Surrogate-model predictions

film of OsP2(101) (Pnnm) on BaZrO3(100) (Pm-3m)
functional: ML-estimated r2SCAN+rVV10
work per unit area to separate the interface into two free surfaces: 1.55 J m-2

film of Cr5B3(101) (I4/mcm) on Ti2AlN(0001) (P63/mmc)
functional: ML-estimated r2SCAN+rVV10
work per unit area to separate the interface into two free surfaces: 5.62 J m-2